Machine-learning estimates, not calculations

At the ML-estimated HSE06 level, Al replacing a Zr atom next to a Hf interstitial in Hf0.5Zr0.5O2 in hafnia's polar orthorhombic form, with Hf and Zr in alternate (001) planes (remark: shallow levels aren't counted) shows a transition level below conduction band (-2/-3) of 0.21 eV.

According to ML-HSE, In on Si's site next to interstitial vanadium (V, which isn't a vacancy) in diamond cubic Si [Fd-3m] (remark: shallow levels aren't counted) has a transition level above valence band (+1/0) of 0.85 eV.